Estimates for ideal, clean interfaces

compound & theory & remark & ideal work of separation (W_sep) [J/m^2] \\
\hline
Cu₃PSe₄(010) (Pmn2₁) covered by LaAsTe(001) (Pnma) & surrogate r²SCAN+rVV10 & - & 0.64 \\
NdTe(100) (Fm3̄m) covered by CoSi(100) (P2₁3) & surrogate r²SCAN+rVV10 & - & 2.2 \\
P63/mmc Pt2B(0001) on Pm-3m ErMg(111) & surrogate r²SCAN+rVV10 & - & 3.94 \\
Mo₃Ga(111) (Pm3̄n) covered by CuAu(110) (P4/mmm) & surrogate r²SCAN+rVV10 & - & 3.59 \\
Sr₂ZnN₂(001) (I4/mmm) covered by LaRh₂(111) (Fd3̄m) & surrogate r²SCAN+rVV10 & this method failed a lab check: work of separation & 1.49 \\
Sn(110) (I4₁/amd) covered by Ti₃Ge(110) (I4̄) & surrogate r²SCAN+rVV10 & - & 2.17 \\
YCu₅(101̄0) (P6/mmm) covered by LaMg(111) (Pm3̄m) & surrogate r²SCAN+rVV10 & - & 2.46 \\
BeSiN₂(010) (Pna2₁) covered by BaSnF₆(011̄2) (R3̄) & surrogate r²SCAN+rVV10 & - & 1.74 \\
Fm-3m Ir(100) on Pm-3m CoAl(110) & surrogate r²SCAN+rVV10 & - & 5.52 \\
NbN(101̄0) (P6̄m2) covered by K(100) (Im3̄m) & surrogate r²SCAN+rVV10 & - & 1.2 \\
TaRuSb(110) (F4̄3m) covered by GaN(110) (F4̄3m) & surrogate r²SCAN+rVV10 & - & 2.52 \\
RbLuO₂(0001) (R3̄m) covered by TiW(100) (Fd3̄m) [bcc (100)] & surrogate r²SCAN+rVV10 & this method failed a lab check: work of separation & 0.37 \\
Cmcm Hf3AlN(001) on P63/mmc La(0001) & surrogate r²SCAN+rVV10 & - & 2.36 \\
Sr₄As₂O(001) (I4/mmm) covered by AlGaN₂(010) (Pmc2₁) [wurtzite (10-10)] & surrogate r²SCAN+rVV10 & - & 1.75 \\
YGe(001) (Cmcm) covered by Co₂FeAl(100) (Fm3̄m) & surrogate r²SCAN+rVV10 & - & 3.03 \\
NbN(101̄0) (P6̄m2) covered by Ti₂N(210) (P4₂/mnm) & surrogate r²SCAN+rVV10 & - & 4.41 \\